Machine-learning estimates, not calculations

1. Pm3̄m TbZn(111) covered by P6₃/mmc Hf₃Al₃C₅(0001): ML-estimated r2SCAN+rVV10 work of separation (WoS) 2.7 J m⁻²
2. film of Ba(110) on orthorhombic perovskite-structured NaTaO₃(010): ML-estimated r2SCAN+rVV10 (remark: this method failed a lab check: a work of adhesion's change between two substrates) interfacial cleavage energy 1 J m⁻²
3. Pnma Sr₂Si(100) covered by C2/m TaSb₂(101̄): ML-estimated r2SCAN+rVV10 (remark: this method failed a lab check: work of separation) work of separation (WoS) 1.4 J m⁻²
4. Fm-3m Ir(110) on Pnma GdGaO3(100): ML-estimated r2SCAN+rVV10 (remark: this method failed a lab check: work of separation) work of separation (WoS) 2.5 J m⁻²